FeNaNiPTe (space group P3m1, #156) / ML-DFT-r2SCAN / K_0 54 GPa